Estimated by a model fitted to DFT

## NbIr3(100) [Pm-3m]/LaCuOS(101) [P4/nmm] stack
ML-r2SCAN+rVV10 results
remark: this method failed a lab check: work of separation
ideal work of separation: 2.4 J/m^2

## Pd7Se2(001) [P21/c]/Ge2ON2(100) [Cmc21] stack
ML-r2SCAN+rVV10 results
remark: this method failed a lab check: work of separation
ideal work of separation: 2.3 J/m^2

## Fm-3m Rh2P(111) on Pmmm KAuO2(001)
ML-r2SCAN+rVV10 results
remark: this method failed a lab check: work of separation
ideal work of separation: 0.4 J/m^2

## Zn(10-10) [P63/mmc]/LaNi2(110) [Fd-3m] stack
ML-r2SCAN+rVV10 results
ideal work of separation: 2.7 J/m^2

## film of Ta(110) on Ni2B(112) (CuAl2 type)
ML-r2SCAN+rVV10 results
remark: this method has passed no lab check, and failed one on pairs that react
ideal work of separation: 5.1 J/m^2

## I4/mcm Ta2B(211) on P63/mmc Nb2GaC(0001)
ML-r2SCAN+rVV10 results
ideal work of separation: 5.4 J/m^2

## Pnma SrRuO3(010) on P4/nmm LiOH(001)
ML-r2SCAN+rVV10 results
remark: this method failed a lab check: work of separation
ideal work of separation: 0.8 J/m^2

## film of Ce(111) on Mo2N(101) (anti-anatase type)
ML-r2SCAN+rVV10 results
remark: this method has passed no lab check, and failed one on pairs that react
ideal work of separation: 3.7 J/m^2

## La10Si8O3(10-10) [P6/mmm]/SnO2(100) [P42/mnm] stack
ML-r2SCAN+rVV10 results
remark: this method failed a lab check: work of separation
ideal work of separation: 2.3 J/m^2

## HfSi2(021) [Cmcm]/BaGeF6(11-20) [R-3m] stack
ML-r2SCAN+rVV10 results
remark: this method failed a lab check: work of separation
ideal work of separation: 0.3 J/m^2

## film of Sr(111) on Ta2C(01−12) (anti-CdI2 type)
ML-r2SCAN+rVV10 results
remark: this method has passed no lab check, and failed one on pairs that react
ideal work of separation: 2 J/m^2

## Yb(111) [Fm-3m]/GaN(0001)A [P63mc] stack
ML-r2SCAN+rVV10 results
remark: this method failed a lab check: work of separation
ideal work of separation: 3.2 J/m^2

## P63/mmc Be(0001) on F-43m AlP(111)B
ML-r2SCAN+rVV10 results
remark: this method failed a lab check: work of separation
ideal work of separation: 1.5 J/m^2

## P6/mmm SrAg5(0001) on P4/mcc TaTe4(100)
ML-r2SCAN+rVV10 results
ideal work of separation: 1.2 J/m^2

## Pm-3m Ni3Si(100) on P6422 TaSi2(0001)
ML-r2SCAN+rVV10 results
ideal work of separation: 5.6 J/m^2

## Ta3B2(111) [P4/mbm]/RbTbSe2(10-11) [R-3m] stack
ML-r2SCAN+rVV10 results
remark: this method failed a lab check: work of separation
ideal work of separation: 1.3 J/m^2

## RbBr(110) [Fm-3m]/PbZrO3(100) [Pbam] stack
ML-r2SCAN+rVV10 results
ideal work of separation: 0.4 J/m^2

## Pca21 ZrO2(100) on Fm-3m PbSe(110)
ML-r2SCAN+rVV10 results
ideal work of separation: 0.6 J/m^2

## Pm-3m TaIr3(111) on I4/mmm K2MgH4(001)
ML-r2SCAN+rVV10 results
remark: this method failed a lab check: work of separation
ideal work of separation: 0.7 J/m^2

## TaC(100) [Fm-3m]/CuAlTe2(110) [I-42d] stack
ML-r2SCAN+rVV10 results
remark: this method failed a lab check: work of separation
ideal work of separation: 0.8 J/m^2

## Im-3m Mo(110) on Pm-3m SrHg(100)
ML-r2SCAN+rVV10 results
ideal work of separation: 2.5 J/m^2

## Fm-3m Cu(111) on I-42m Ag2BaGeS4(001)
ML-r2SCAN+rVV10 results
remark: this method failed a lab check: work of separation
ideal work of separation: 1.1 J/m^2

## P63/mmc Mo2GaC(10-12) on Cmcm YSi(111)
ML-r2SCAN+rVV10 results
ideal work of separation: 2.5 J/m^2

## P63/mmc Zn(0001) on P63/mcm Sc5Ge3(0001)
ML-r2SCAN+rVV10 results
ideal work of separation: 2.2 J/m^2

## Pt2Si(100) [I4/mmm]/LaCu2(10-11) [P6/mmm] stack
ML-r2SCAN+rVV10 results
ideal work of separation: 3 J/m^2

## Bi2O2Se(112) [I4/mmm]/TaVO5(100) [Pnma] stack
ML-r2SCAN+rVV10 results
ideal work of separation: 0.4 J/m^2

## Sc2C(01-11) [P-3m1]/HfH2(112) [I4/mmm] stack
ML-r2SCAN+rVV10 results
ideal work of separation: 2.6 J/m^2

## CuMnAs(001) [P4/nmm]/VTc(110) [Pm-3m] stack
ML-r2SCAN+rVV10 results
ideal work of separation: 4.1 J/m^2

## Be(0001) on MgAl2O4(001) (spinel structure)
ML-r2SCAN+rVV10 results
remark: this method failed a lab check: a work of adhesion's change between two substrates
ideal work of separation: 0.6 J/m^2

## FeAs2(001) [Pnnm]/MnO2(100) [P42/mnm] stack
ML-r2SCAN+rVV10 results
ideal work of separation: 1.4 J/m^2

## Al2O3(0001) [R-3c]/SrF2(111) [Fm-3m] stack
ML-r2SCAN+rVV10 results
ideal work of separation: 1.1 J/m^2

## P213 CoSi(100) on Pmmn Cu3Sn(021)
ML-r2SCAN+rVV10 results
ideal work of separation: 2.4 J/m^2